- Cu (001)/BaO-terminated BaSnO3 (001) (cubic perovskite structure): ML-r²SCAN+rVV10 with HSE06 band edges electron injection barrier -0.3 eV
- Zn(0001) on Na2O(110) (antifluorite structure): ML-r²SCAN+rVV10 with HSE06 band edges electron injection barrier 0.6 eV
- W (110)/MgO (110) (rock salt structure): ML-r²SCAN+rVV10 with HSE06 band edges electron injection barrier 2.6 eV
- Pd (001)/KCl (110) (rock salt structure): ML-r²SCAN+rVV10 with HSE06 band edges electron injection barrier 2.8 eV
- Nb(110) on SrMoO4(112) (scheelite structure): ML-r²SCAN+rVV10 with HSE06 band edges electron injection barrier 0.7 eV
- Co (0001)/SrO-terminated SrTiO3 (001) (cubic perovskite structure): ML-r²SCAN+rVV10 with HSE06 band edges electron injection barrier 0.7 eV
- W (110)/TiO2-terminated SrTiO3 (001) (cubic perovskite structure): ML-r²SCAN+rVV10 with HSE06 band edges electron injection barrier 0.2 eV
- V (110)/AlF3 (10−10) (rhombohedral trifluoride structure): ML-r²SCAN+rVV10 with HSE06 band edges electron injection barrier 3.5 eV
- Fe (110)/MgO (110) (rock salt structure): ML-r²SCAN+rVV10 with HSE06 band edges electron injection barrier 2.8 eV
- Fe (110)/Ta2O5 (111) (B-type pentoxide structure): ML-r²SCAN+rVV10 with HSE06 band edges electron injection barrier 0.9 eV
- Cr (110)/Hf-terminated SrHfO3 (101) (orthorhombic perovskite structure): ML-r²SCAN+rVV10 with HSE06 band edges electron injection barrier 2.0 eV
- Ir (001)/AlN (10−10) (wurtzite structure): ML-r²SCAN+rVV10 with HSE06 band edges electron injection barrier 3.4 eV